Machine-learning estimates, not calculations

Within ML-estimated r²SCAN+rVV10, Cmcm Hf3AlN(021) on R-3m CaCN2(01-12) (remark: this method failed a lab check: work of separation) is found to have a work of separation of 1.05 J/m². Within ML-estimated r²SCAN+rVV10, B2 VTc(111) deposited on cubic YPt$_3$(111) is found to have a work of separation of 3.92 J/m². Within ML-estimated r²SCAN+rVV10, wurtz-stannite AgCd$_2$GaS$_4$(100) deposited on cubic GaAs(110) is found to have a work of separation of 0.65 J/m². V(110) on In2O3(01−12) (corundum structure) was studied in ML-estimated r²SCAN+rVV10 (remark: this method failed a lab check: a work of adhesion's change between two substrates), where its work of separation equals 4.11 J/m². C15 ScNi$_2$(111) deposited on hexagonal Ta$_2$GaC(0001) was studied in ML-estimated r²SCAN+rVV10, where its work of separation equals 5.19 J/m². pyrochlore Bi$_2$Ru$_2$O$_7$(111) deposited on hexagonal CaAgAs(10-10) was studied in ML-estimated r²SCAN+rVV10 (remark: this method failed a lab check: work of separation), where its work of separation equals 1.78 J/m². η′-Cu$_6$Sn$_5$(100) deposited on rhombohedral SrZrN$_2$(10-14) was studied in ML-estimated r²SCAN+rVV10 (remark: this method failed a lab check: work of separation), where its work of separation equals 1.26 J/m². Within ML-estimated r²SCAN+rVV10, rhombohedral RbTmS$_2$(10-14) deposited on cubic TiPtSn(110) is found to have a work of separation of 1.31 J/m². C15 YRh$_2$(100) deposited on bcc Na(100) was studied in ML-estimated r²SCAN+rVV10, where its work of separation equals 1.37 J/m². P41212 TeO2(110) on R-3m Bi2Te3(0001) was studied in ML-estimated r²SCAN+rVV10, where its work of separation equals 0.19 J/m². Within ML-estimated r²SCAN+rVV10, orthorhombic ScGe$_2$(021) deposited on orthorhombic RuAs$_2$(010) (remark: this method failed a lab check: work of separation) is found to have a work of separation of 1.76 J/m². Within ML-estimated r²SCAN+rVV10, hexagonal BN(0001) deposited on rocksaline MgMoN$_2$(0001) is found to have a work of separation of 0.63 J/m². Fm-3m Pb(111) on P-31m CaSb2O6(10-11) was studied in ML-estimated r²SCAN+rVV10 (remark: this method failed a lab check: work of separation), where its work of separation equals 0.9 J/m². orthorhombic Sn$_2$S$_3$(001) deposited on monoclinic InTaO$_4$(010) was studied in ML-estimated r²SCAN+rVV10, where its work of separation equals 0.45 J/m². Within ML-estimated r²SCAN+rVV10, P21/m TaS3(10-1) on R3m CsGeI3(11-20) (remark: this method failed a lab check: work of separation) is found to have a work of separation of 0.18 J/m². Within ML-estimated r²SCAN+rVV10, hexagonal TaSi$_2$(0001) deposited on fcc Rh(111) is found to have a work of separation of 5.69 J/m². Within ML-estimated r²SCAN+rVV10, monoclinic NdSe$_2$(100) deposited on tetragonal BaTiO$_3$(110) is found to have a work of separation of 1.08 J/m². cubic Ca(110) deposited on rhombohedral RbErO$_2$(10-14) was studied in ML-estimated r²SCAN+rVV10 (remark: this method failed a lab check: work of separation), where its work of separation equals 0.87 J/m². tetragonal Ta$_2$Si(112) deposited on CsCl-type HoHg(100) was studied in ML-estimated r²SCAN+rVV10, where its work of separation equals 3.22 J/m². bcc Na(110) deposited on orthorhombic Sr$_3$Sn$_2$O$_7$(100) was studied in ML-estimated r²SCAN+rVV10 (remark: this method failed a lab check: work of separation), where its work of separation equals 0.51 J/m². Within ML-estimated r²SCAN+rVV10, Fd-3m Si(100) on C2/c BiO2(100) is found to have a work of separation of 3.69 J/m². B2 TiTc(111) deposited on L12 ScRh$_3$(110) was studied in ML-estimated r²SCAN+rVV10, where its work of separation equals 5.25 J/m². Within ML-estimated r²SCAN+rVV10, Mg(0001) on TiSi(110) (FeB structure) (remark: this method has passed no lab check, and failed one on pairs that react) is found to have a work of separation of 1.55 J/m². Within ML-estimated r²SCAN+rVV10, hexagonal Hf$_5$Al$_3$N(10-11) deposited on bcc Mo(111) is found to have a work of separation of 4.06 J/m². Within ML-estimated r²SCAN+rVV10, La(001) on N-ended Ta2N(−12−11) (ε-Fe2N structure) (remark: this method has passed no lab check, and failed one on pairs that react) is found to have a work of separation of 2.64 J/m². Within ML-estimated r²SCAN+rVV10, L12 ThRh$_3$(100) deposited on tetragonal ZrS(001) is found to have a work of separation of 2.61 J/m². hexagonal Tc(10-11) deposited on hexagonal MoN(11-20) was studied in ML-estimated r²SCAN+rVV10, where its work of separation equals 4.86 J/m². Within ML-estimated r²SCAN+rVV10, bcc W(110) deposited on wolframite InNbO$_4$(010) (remark: this method failed a lab check: work of separation) is found to have a work of separation of 2.13 J/m². Within ML-estimated r²SCAN+rVV10, fcc Au(111) deposited on rhombohedral YOF(01-12) (remark: this method failed a lab check: work of separation) is found to have a work of separation of 0.61 J/m². Rh(001) on TiSi2(111) (C54 structure) was studied in ML-estimated r²SCAN+rVV10 (remark: this method has passed no lab check, and failed one on pairs that react), where its work of separation equals 5.27 J/m². Within ML-estimated r²SCAN+rVV10, hexagonal C(0001) deposited on tetragonal CuMnAs(100) is found to have a work of separation of 0.39 J/m². Within ML-estimated r²SCAN+rVV10, α2-Ti$_3$Al(0001) deposited on tetragonal Rb$_2$HgO$_2$(001) (remark: this method failed a lab check: work of separation) is found to have a work of separation of 0.44 J/m².